Properties predicted by machine learning for materials that may not exist (not first-principles results)

In0.4375Ga0.5625As0.0625P0.9375/Ge0.96875Si0.03125, coherently strained to (001)-oriented GaAs by ML-HSE06 + spin-orbit coupling (remark: this method failed a lab check) → conduction-band edge of Si0.03125Ge0.96875 above that of In0.4375Ga0.5625As0.0625P0.9375 -0.19 eV
Zn0.8125Cd0.1875Se/Zn0.875Mg0.125Se on AlAs0.75Sb0.25(001) by ML-HSE06 + spin-orbit coupling (remark: this method failed a lab check) → conduction-band edge of Zn0.875Mg0.125Se above that of Zn0.8125Cd0.1875Se 0.21 eV
GaSb0.5As0.5/InAs, coherently strained to (001)-oriented In0.375Al0.625As by ML-HSE06 + spin-orbit coupling (remark: this method failed a lab check) → conduction-band edge of InAs above that of GaAs0.5Sb0.5 -0.69 eV
In0.25Al0.5Ga0.25Sb/In0.8125Al0.1875As0.75P0.25, coherently strained to (001)-oriented In0.5Al0.5As by ML-HSE06 + spin-orbit coupling (remark: this method failed a lab check) → conduction-band edge of In0.8125Al0.1875As0.75P0.25 above that of In0.25Al0.5Ga0.25Sb -0.67 eV
Al0.4375In0.5625P/GaSb0.125P0.875, coherently strained to (001)-oriented GaAs by ML-HSE06 + spin-orbit coupling (remark: this method failed a lab check) → conduction-band edge of GaP0.875Sb0.125 above that of In0.5625Al0.4375P -0.08 eV
CdS0.25Se0.0625Te0.6875/CdTe, coherently strained to (110)-oriented GaSb by ML-HSE06 + spin-orbit coupling (remark: this method failed a lab check) → conduction-band edge of CdTe above that of CdS0.25Se0.0625Te0.6875 0.40 eV
AlSb0.3125As0.6875/Al0.6875In0.3125As, coherently strained to (001)-oriented InP by ML-HSE06 + spin-orbit coupling (remark: this method failed a lab check) → conduction-band edge of In0.3125Al0.6875As above that of AlAs0.6875Sb0.3125 0.01 eV
Si0.75Ge0.125Sn0.125/Ge0.65625Si0.34375, coherently strained to (001)-oriented Si0.5Ge0.5 by ML-HSE06 + spin-orbit coupling (remark: this method failed a lab check) → conduction-band edge of Si0.34375Ge0.65625 above that of Si0.75Ge0.125Sn0.125 0.22 eV
Ga0.625In0.375P/Al0.5625Ga0.4375As0.625P0.375, coherently strained to (001)-oriented GaAs by ML-HSE06 + spin-orbit coupling (remark: this method failed a lab check) → conduction-band edge of Al0.5625Ga0.4375As0.625P0.375 above that of In0.375Ga0.625P -0.06 eV
Si0.3125Ge0.6875/Al0.375Ga0.625As0.875P0.125 on GaAs(001) by ML-HSE06 + spin-orbit coupling (remark: this method failed a lab check) → conduction-band edge of Al0.375Ga0.625As0.875P0.125 above that of Si0.3125Ge0.6875 0.32 eV
AlP/Ga0.375In0.625P, coherently strained to (001)-oriented GaP by ML-HSE06 + spin-orbit coupling (remark: this method failed a lab check) → conduction-band edge of In0.625Ga0.375P above that of AlP 0.33 eV
In0.3125Al0.6875As0.5P0.5/Al0.5625Ga0.4375As0.5Sb0.5 on InP(001) by ML-HSE06 + spin-orbit coupling (remark: this method failed a lab check) → conduction-band edge of Al0.5625Ga0.4375As0.5Sb0.5 above that of In0.3125Al0.6875As0.5P0.5 0.41 eV
AlSb/AlP, coherently strained to (001)-oriented InAs by ML-HSE06 + spin-orbit coupling (remark: this method failed a lab check) → conduction-band edge of AlP above that of AlSb -0.92 eV
Zn0.75Cd0.25Se0.625Te0.375/Hg0.375Zn0.625Se0.4375Te0.5625, coherently strained to (001)-oriented CdS0.5625Te0.4375 by ML-HSE06 + spin-orbit coupling (remark: this method failed a lab check) → conduction-band edge of Hg0.375Zn0.625Se0.4375Te0.5625 above that of Zn0.75Cd0.25Se0.625Te0.375 -0.41 eV
Ga0.9375In0.0625N/GaN, coherently strained to (0001)-oriented GaN by ML-HSE06 + spin-orbit coupling (remark: this method failed a lab check) → conduction-band edge of GaN above that of In0.0625Ga0.9375N 0.17 eV
GaSb/Mg0.125Cd0.875Se, coherently strained to (001)-oriented In0.875Al0.125As by ML-HSE06 + spin-orbit coupling (remark: this method failed a lab check) → conduction-band edge of Cd0.875Mg0.125Se above that of GaSb -0.65 eV